ML-r2SCAN meta-GGA gives Zn$_{4}$O$_{9}$As$_{2}$ (space group No. 14) a hole density of states mass of 5.4 m_e.
ML-r2SCAN meta-GGA gives RuCuNaRbF$_{8}$ (space group No. 4) a hole density of states mass of 12.9 m_e.
ML-r2SCAN meta-GGA gives Ca4Mg4Ru3H22 (space group P-43m) a hole density of states mass of 20.9 m_e.
ML-r2SCAN+U gives SnNi$_{4}$O$_{9}$ (space group No. 13) a hole density of states mass of 5.2 m_e.
ML-r2SCAN+U+rVV10 predicts that the cesium iron bromide Cs$_{3}$FeBr$_{6}$ (space group No. 167) has a hole density of states mass of 6.3 m_e.
ML-r2SCAN meta-GGA gives La$_{4}$NaBa$_{4}$K$_{3}$F$_{24}$ (space group No. 166) a hole density of states mass of 15.6 m_e.
ML-r2SCAN+U predicts that WV$_{2}$Tl$_{2}$Li$_{2}$F$_{18}$ (space group No. 2) has a hole density of states mass of 12.5 m_e.
ML-r2SCAN meta-GGA gives Nb2Ni2GaBi (space group I-42d) a hole density of states mass of 2.76 m_e.
ML-r2SCAN meta-GGA gives Lu17Al6MoO36 (space group P1) a hole density of states mass of 8.1 m_e.
ML-r2SCAN+U predicts that MnNa3H7 (space group Cm) has a hole density of states mass of 25.6 m_e.
ML-r2SCAN+rVV10 predicts that KMgH3 (space group C2) has a hole density of states mass of 2.06 m_e.
ML-r2SCAN+rVV10 predicts that Pu$_{2}$NBr$_{3}$ (space group No. 12) has a hole density of states mass of 10.0 m_e.
ML-r2SCAN+rVV10 predicts that the francium yttrium plutonium selenide Fr$_{3}$Y$_{2}$PuSe$_{6}$ (space group No. 12) has a hole density of states mass of 10.7 m_e.
ML-r2SCAN+rVV10 predicts that the rubidium sodium silver bromide RbNaAgBr$_{3}$ (space group No. 11) has a hole density of states mass of 5.2 m_e.
ML-r2SCAN+U gives LiIMnO$_{4}$ (space group No. 74) a hole density of states mass of 6.5 m_e.
ML-r2SCAN meta-GGA predicts that ZnSrPdO3 (space group C2/m) has a hole density of states mass of 4.8 m_e.